Estimated by a model fitted to DFT

- tetragonal Sn(100) on a rhombohedral CaSnO3(01-12) substrate: ML-estimated r2SCAN+rVV10 (remark: this method failed a lab check: work of separation) work of separation W_sep 0.92 J m-2
- SiO2(001) [P4_12_12] on a cubic HfO2(110) substrate: ML-estimated r2SCAN+rVV10 work of separation W_sep 2.88 J m-2
- cubic DyH2(111) on a rhombohedral La4Ti3O12(0001) substrate: ML-estimated r2SCAN+rVV10 (remark: this method failed a lab check: work of separation) work of separation W_sep 1.1 J m-2
- Nb(110) on Na2O(110) (antifluorite structure): ML-estimated r2SCAN+rVV10 (remark: this method failed a lab check: a work of adhesion's change between two substrates) work of separation W_sep 1.7 J m-2
- P6/mmm HfB2(10-11) on Fd-3m LaRu2(110): ML-estimated r2SCAN+rVV10 work of separation W_sep 4.3 J m-2
- I4/mmm BaO2(001) on Pca21 CoAsS(100): ML-estimated r2SCAN+rVV10 work of separation W_sep 1.24 J m-2
- tetragonal Mo2B(101) on a hexagonal La(0001) substrate: ML-estimated r2SCAN+rVV10 work of separation W_sep 3.29 J m-2
- cubic TmIn3(100) on a tetragonal SnO2(100) substrate: ML-estimated r2SCAN+rVV10 (remark: this method failed a lab check: work of separation) work of separation W_sep 2.42 J m-2
- tetragonal AgAlS2(101) on a rhombohedral SrCN2(01-12) substrate: ML-estimated r2SCAN+rVV10 work of separation W_sep 0.8 J m-2
- hexagonal Mg(10-11) on a trigonal Ta2C(01-11) substrate: ML-estimated r2SCAN+rVV10 work of separation W_sep 2.84 J m-2
- tetragonal YSi2(001) on a hexagonal MgMoN2(10-12) substrate: ML-estimated r2SCAN+rVV10 (remark: this method failed a lab check: work of separation) work of separation W_sep 2.85 J m-2
- orthorhombic RuB2(110) on a cubic V3Sb(110) substrate: ML-estimated r2SCAN+rVV10 work of separation W_sep 5.28 J m-2
- orthorhombic ZrSi2(001) on a cubic Ac(100) substrate: ML-estimated r2SCAN+rVV10 work of separation W_sep 2.05 J m-2
- cubic BaNbO3(100) on a tetragonal NdOCl(001) substrate: ML-estimated r2SCAN+rVV10 (remark: this method failed a lab check: work of separation) work of separation W_sep 0.96 J m-2
- Pnma Cr3C(011) on P63mc GaN(11-20): ML-estimated r2SCAN+rVV10 (remark: this method failed a lab check: work of separation) work of separation W_sep 3.38 J m-2
- P63/mmc C(0001) on Pm-3m ZrRh3(100): ML-estimated r2SCAN+rVV10 work of separation W_sep 1.14 J m-2